Machine-learning estimates, not calculations

{"compound": "α-quartz SiO2", "system": "C on Si's site next to Cu on Si's site", "method": "estimated HSE06", "remark": "shallow levels aren't counted", "transition level above valence band (-2/-3) [eV]": 5.11}
{"compound": "Al2O3", "space_group": "C2/m", "system": "Mn migration by the interstitial mechanism, θ-phase, charge +1", "method": "surrogate r2SCAN", "energy barrier for diffusion (excluding formation) [eV]": 0.35}
{"compound": "zinc-blende AlAs", "system": "Be_Al substitutional defect and substitutional Ta on the Al site side by side", "method": "estimated HSE06", "binding energy for E_F pinned at the valence band's top [eV]": 0.67}
{"compound": "AlN", "system": "Pt in interstitial configuration carrying total charge +2, wurtzite", "method": "ML-estimated r2SCAN", "hopping barrier for long-range diffusion [eV]": 1.62}
{"compound": "fluorite CeO2", "system": "Hf on the Ce site paired with a F interstitial", "method": "surrogate HSE06", "remark": "shallow levels aren't counted", "+1/0 charge-state transition energy above the VBM [eV]": 0.89}
{"compound": "LaAlO3", "space_group": "R-3c", "system": "interstitial S diffusion, rhombohedral, charge +2", "method": "surrogate HSE06", "migration enthalpy [eV]": 1.81}
{"compound": "monoclinic HfO2", "space_group": "P21/c", "system": "substitutional Ta on the Hf sublattice next to a Ni atom at an interstitial site", "method": "ML-predicted HSE06", "binding energy (positive if they attract) (Ta_Hf(-1) + Ni_i(-1) → Ta_Hf–Ni_i(-2)) [eV]": 0.43}
{"compound": "Ge-I", "system": "complex of substitutional Ag on the Ge site and substitutional P on the Ge site at nearest-neighbour separation", "method": "surrogate HSE06", "remark": "shallow levels aren't counted", "(0/-1) level measured from the valence band maximum [eV]": 0.34}
{"compound": "diamond cubic Si", "system": "O on Si's site next to interstitial H", "method": "ML-HSE06", "binding energy of the -1 complex [eV]": 1.79}
{"compound": "4H-SiC", "space_group": "P63mc", "system": "one Co atom in an interstitial position and As on the Si sublattice on neighbouring sites", "method": "surrogate HSE06", "remark": "shallow levels aren't counted", "transition level above valence band (+1/0) [eV]": 2.46}
{"compound": "alpha-quartz GeO2", "space_group": "P3121", "system": "1NN complex of one B atom in place of a host Ge atom with one Nb atom in place of a host Ge atom", "method": "estimated HSE06", "remark": "shallow levels aren't counted", "ε(+2/+1) above the valence band maximum [eV]": 0.01}
{"compound": "rock-salt MgO", "system": "Ba_Mg-Ti_Mg complex", "method": "ML-HSE06", "binding energy (positive if they attract) (Ba_Mg(0) + Ti_Mg(+2) → Ba_Mg–Ti_Mg(+2)) [eV]": 0.28}
{"compound": "InGaZnO4", "space_group": "P2/m", "system": "Fe substituting for In paired with a single Y atom replacing Zn at nearest-neighbour distance, an ordered alloy", "method": "ML-HSE06", "E_B (neutral) [eV]": 0.9}
{"compound": "hexagonal La2O3", "system": "Mg on the La site beside Mg replacing a La atom", "method": "surrogate HSE06", "remark": "shallow levels aren't counted", "ε(0/-2) above the valence band maximum [eV]": 1.11}
{"compound": "hexagonal BN", "system": "W on B's site next to a vacancy of B", "method": "ML-HSE06", "remark": "shallow levels aren't counted", "thermodynamic -1/-2 level above the valence band [eV]": 4.41}
{"compound": "bixbyite Y2O3", "system": "C_O-C_O complex", "method": "surrogate HSE06", "binding energy (positive if they attract) (Fermi level at mid-gap) [eV]": 5.26}